Surrogate-model predictions

estimated r²SCAN+rVV10 gives AlSb(111)B (F-43m) with a BaMg$_{2}$P$_{2}$(0001) (P-3m1) overlayer an interfacial work of separation of 1.13 J m-2.